Estimates, from a fitted model

# ML-estimated thermal conductivity κ [W/(m K)]; ML-estimated temperature of fusion [kelvins]; ML-estimated Young modulus [GPa]; ML-estimated highest phonon frequency [cm⁻¹]; ML-estimated θ_D [K]
Be3Al2In2Ge3P10 is 13, 1445, 126, 555, 457
KSe3 (space group P-3c1, no. 165) is 1.0, 607, 23.6, 252, 172
MgSb2Ge is 6.5, 771, 52, 278, 233
CdO4Se is 3.8, 1045, 71, 895, 308
KSbTe2 (space group Fm-3m, no. 225) is 0.79, 919, 34.7, 155, 165
Li2Mg5Sn3 is 4.0, 993, 62, 273, 325
Eu5Al2SiSb7 is 1.3, 1353, 58, 312, 197
Lu3Fe5Te12 is 1.6, 1267, 56, 216, 178
KLiF2 (space group C2/c) is 3.9, 1018, 57, 341, 425
Rb2PdO2 is 2.2, 1204, 74, 505, 272
Ga1.9Sn0.1O3 is 7.3, 1847, 211, 784, 543
MnP3Au3Se2O17 is 2.3, 818, 51, 1203, 258
AgBiSeCl2 is 0.41, 795, 36.6, 239, 171
RbAg8TlTeS4 is 0.19, 1032, 33.8, 278, 148
BaPtS3 is 1.8, 1351, 43.9, 383, 197
AsEuGe is 3.8, 1344, 79, 240, 239